Machine-learning estimates, not calculations

Pm-3m VRh3(111) on R-3m Bi2Te3(0001) / ML-r2SCAN+rVV10 (remark: this method failed a lab check: work of separation) / interfacial work of separation 1.37 J/m^2
cubic HoTe(100)/cubic Cu3Au(100) stack / ML-r2SCAN+rVV10 / interfacial work of separation 1.96 J/m^2
hexagonal C(0001)/body-centered cubic W(100) stack / ML-r2SCAN+rVV10 / interfacial work of separation 1.72 J/m^2
Imma BaAg2(011) on Pm-3m HfRu(100) / ML-r2SCAN+rVV10 / interfacial work of separation 2.37 J/m^2
Au(001)/Mo-terminated A15-type Mo3Si(001) / ML-r2SCAN+rVV10 (remark: this method has passed no lab check, and failed one on pairs that react) / interfacial work of separation 3.23 J/m^2
cubic ZnAl2O4(110)/B3 BeTe(110) stack / ML-r2SCAN+rVV10 / interfacial work of separation 1.55 J/m^2
P42/mnm MgH2(100) on Pnma SrH2(100) / ML-r2SCAN+rVV10 / interfacial work of separation 0.73 J/m^2
tetragonal TaP(103)/cubic In2O3(110) stack / ML-r2SCAN+rVV10 (remark: this method failed a lab check: work of separation) / interfacial work of separation 1.63 J/m^2
CrSi2-type TaGe2(0001)/cubic Ir(111) stack / ML-r2SCAN+rVV10 / interfacial work of separation 4.46 J/m^2
α-Ti3SiC2(0001)/CaCu5-type ThIr5(0001) stack / ML-r2SCAN+rVV10 / interfacial work of separation 6.44 J/m^2
K(110)/delafossite-type PdCoO2(01−12) / ML-r2SCAN+rVV10 (remark: this method has passed no lab check, and failed one on pairs that react) / interfacial work of separation 1.16 J/m^2
cubic Yb(111)/trigonal SiTe2(10-10) stack / ML-r2SCAN+rVV10 / interfacial work of separation 2.16 J/m^2
cubic CoGa(110)/rhombohedral Zr3O(10-11) stack / ML-r2SCAN+rVV10 / interfacial work of separation 3.08 J/m^2
body-centered cubic Mo(110)/tetragonal Nb5Si3(101) stack / ML-r2SCAN+rVV10 / interfacial work of separation 4.45 J/m^2
cubic ZrN(100)/tetragonal CuAlS2(101) stack / ML-r2SCAN+rVV10 (remark: this method failed a lab check: work of separation) / interfacial work of separation 1.22 J/m^2
Co(0001)/CrB-type YSi(111) / ML-r2SCAN+rVV10 (remark: this method has passed no lab check, and failed one on pairs that react) / interfacial work of separation 3.08 J/m^2
pyrite CuS2(110)/cubic Rb2Se(110) stack / ML-r2SCAN+rVV10 (remark: this method failed a lab check: work of separation) / interfacial work of separation 0.71 J/m^2
cubic LaSn3(110)/cubic FeRh(110) stack / ML-r2SCAN+rVV10 / interfacial work of separation 2.38 J/m^2
P4/nmm BiOBr(001) on Pnma GdScO3(001) / ML-r2SCAN+rVV10 / interfacial work of separation 0.54 J/m^2
tetragonal TeO2(101)/cubic InSb(100) stack / ML-r2SCAN+rVV10 / interfacial work of separation 0.61 J/m^2
α-Co2Si(001)/trigonal SiO2(10-10) stack / ML-r2SCAN+rVV10 (remark: this method failed a lab check: work of separation) / interfacial work of separation 2.25 J/m^2
tetragonal ZrS(001)/hexagonal Nb3Te4(10-10) stack / ML-r2SCAN+rVV10 / interfacial work of separation 1.15 J/m^2
face-centered cubic Au(110)/orthorhombic PtSi(100) stack / ML-r2SCAN+rVV10 / interfacial work of separation 2.58 J/m^2
hexagonal MgB2(10-11)/antifluorite Ir2P(110) stack / ML-r2SCAN+rVV10 / interfacial work of separation 3.23 J/m^2